crystal & theory & remark & conduction band discontinuity (barrier for electrons) [eV] \\
\hline
a-Sc2Ti2O7/ML MoSe2 & ML-r2SCAN with hybrid band edges & a learned potential made the glass; this method failed a lab check & 0.9 \\